| Formula | Symmetry | Case | Theory | Remark | Result |
|---|---|---|---|---|---|
| cubic TmMg(110) deposited on tetragonal CuInSe₂(110), fit 2 | - | - | ML-r2SCAN+rVV10 | this method failed a lab check | work per unit area to separate the interface into two free surfaces 2.2 J m-2 |
| orthorhombic SrCaV₂O₇ | Pnma | (210) surface plane, from the bulk band edges | ML-HSE06 | - | IP 8.7 eV |
| triclinic Ag₄Ta₇SbF₄₈ | P1 | - | ML-HSE06 | - | predicted energy gap 3.1 eV |
| monoclinic ZnVP₂O₇ | P2₁/c | (112) surface plane, from the bulk band edges | ML-r2SCAN+U | - | IP 4.7 eV |